Estimated by a model fitted to DFT

Crystal  Method  Remark  Result
SrGa4(112) [I4/mmm]/BaAgP(10-10) [P6_3/mmc]  ML-r2SCAN+rVV10  this method failed a lab check: work of separation  work per unit area to separate the interface into two free surfaces 1.08 J m-2
Cu2O(111) [Pn-3m]/PbSe(100) [Fm-3m]  ML-r2SCAN+rVV10  -  work per unit area to separate the interface into two free surfaces 1.09 J m-2
V2C(110) [Pbcn]/LuPd(100) [Pm-3m]  ML-r2SCAN+rVV10  -  work per unit area to separate the interface into two free surfaces 3.69 J m-2
Cd(0001) in contact with Li2SiO3(100) (lithium metasilicate type)  ML-r2SCAN+rVV10  this method failed a lab check: a work of adhesion's change between two substrates  reversible work per unit area to separate the interface into two free surfaces 0.3 J m-2
Co2FeAl(110) [Fm-3m]/PtSi(011) [Pnma]  ML-r2SCAN+rVV10  -  work per unit area to separate the interface into two free surfaces 3.41 J m-2
LiAlSi(100) [F-43m]/Cu2ZnGeTe4(001) [I-4]  ML-r2SCAN+rVV10  -  work per unit area to separate the interface into two free surfaces 1.8 J m-2
TiC(100) [Fm-3m]/MoO3(100) [Pnma]  ML-r2SCAN+rVV10  this method failed a lab check: work of separation  work per unit area to separate the interface into two free surfaces 0.68 J m-2
TiRu(110) [Pm-3m]/Ni(110) [Fm-3m]  ML-r2SCAN+rVV10  -  work per unit area to separate the interface into two free surfaces 5.07 J m-2
HgIn(01-12) [R-3m]/LiBr(100) [Fm-3m]  ML-r2SCAN+rVV10  this method failed a lab check: work of separation  work per unit area to separate the interface into two free surfaces 0.34 J m-2
PtO2(110) [Pnnm]/InSb(100) [F-43m]  ML-r2SCAN+rVV10  -  work per unit area to separate the interface into two free surfaces 1.9 J m-2
Er(0001) [P6_3/mmc]/FeAl6(001) [Cmcm]  ML-r2SCAN+rVV10  -  work per unit area to separate the interface into two free surfaces 3.1 J m-2
Ta3AlC2(0001) [P6_3/mmc]/K2S(111) [Fm-3m]  ML-r2SCAN+rVV10  this method failed a lab check: work of separation  work per unit area to separate the interface into two free surfaces 0.67 J m-2
NaLuS2(10-14) [R-3m]/Sc2Te3(001) [Fddd]  ML-r2SCAN+rVV10  -  work per unit area to separate the interface into two free surfaces 0.49 J m-2
Hf3Si2(110) [P4/mbm]/Ta6S(001) [C2/c]  ML-r2SCAN+rVV10  -  work per unit area to separate the interface into two free surfaces 4.53 J m-2
Cu2ZnSnS4(100) [I-4]/Ga2AsP(001) [P-4m2] [zincblende (100)]  ML-r2SCAN+rVV10  -  work per unit area to separate the interface into two free surfaces 0.88 J m-2
CoGa3(100) [P4_2/mnm]/Ni(111) [Fm-3m]  ML-r2SCAN+rVV10  -  work per unit area to separate the interface into two free surfaces 3.42 J m-2